Properties predicted by machine learning for real and hypothetical materials:

Calculations on the interface between Au(111) and Pd-terminated PdCoO2(0001) with ML-r2SCAN+rVV10 yield a metal–substrate distance of 2.4 Å.
Calculations on CsZn4P3 in P4/mmm, No. 123 (at a temperature of 300 K) with ML-r2SCAN meta-GGA yield a 50% thermal conductivity accumulation frequency of 48 cm⁻¹.
With ML-r2SCAN+U shifted to the HSE06 gap, we obtain for CaZnCo2F8 in P2/m a direct-transition absorption onset at α = 1 × 10⁴ cm⁻¹ of 5.9 eV.
With ML-r2SCAN meta-GGA, we obtain for Hf2Ag3 in I4/mmm, No. 139 a Drude plasma energy (maximum over directions) of 3.7 eV.
With ML-r2SCAN meta-GGA, we obtain for Sc6Sn3Bi9MoW2 in P6_3/mmc, No. 194 a specific isochoric heat capacity cv at T = 298 K of 0.17 J/(g K).
Calculations on Sc6Nb7Ge10Au18 in P-62m, No. 189 with ML-r2SCAN meta-GGA yield an ε2^inter(1.5 eV) of 26.
Calculations on La6As5Po in C2/m, No. 12 with ML-r2SCAN+rVV10 yield a solar-weighted absorptance of an optically thick sample of 66 %.
Calculations on Zr6MnGa3Cu2P2 in P3m1, No. 156 with ML-r2SCAN meta-GGA yield a logarithmic volume derivative of the magnetic moment of 1.2.
Calculations on V5Ni6Bi9O32 in P-31m, No. 162 with ML-r2SCAN meta-GGA yield a highest Γ-point LO phonon wavenumber of 889 cm⁻¹.
With ML-r2SCAN meta-GGA, we obtain for ZrYZn17 in R3m, No. 160 a lowest volume plasmon energy Ep of 13 eV.
With ML-r2SCAN shifted to the HSE06 gap, we obtain for CsK2U3O12 in R-3m, No. 166 a predicted absorption threshold measured from the band-gap energy of 0.43 eV.
With ML-r2SCAN meta-GGA, we obtain for Sr2Pd6SbB in R-3m a mean imaginary part of the interband dielectric function from 800 to 2500 nm of 30.
With ML-HSE06 hybrid DFT, we obtain for TiSb in P-62m a predicted band-gap energy (incl. SOC) of 0.0 eV.
With ML-r2SCAN meta-GGA, we obtain for Ba2AgZnPb2 in P-6m2 a volume-normalized absorption cross section of a small nanosphere in water (400–700 nm) of 21 μm²/μm³.
Calculations on Ba3MnNpS6 in R-3c, No. 167 (at a temperature of 300 K) with ML-r2SCAN+rVV10 yield an anharmonic phonon line width in % of frequency (heat-capacity-weighted average) of 2.5.
With ML-r2SCAN shifted to the HSE06 gap, we obtain for Sc2GaN3 in Pnma, No. 62 a direct-transition absorption onset at α = 10 × 10⁴ cm⁻¹ of 3.4 eV.